Output of a DFT surrogate for possibly hypothetical materials (not simulated directly).

compound & symmetry & theory & E$_{form}$ [eV per atom] \\
\hline
PtAgAu2 & Cm & ML-r2SCAN & -0.04 \\
Sc3Mg3Ni2Al & P-62m & ML-PBEsol & -0.25 \\